Output of a DFT surrogate for real and hypothetical materials.

We ran ML-r2SCAN meta-GGA on TaNi on amorphous ZrO2 (remark: a learned potential made the glass; this method failed a lab check) and found that its effective metal work function is 4.01 eV.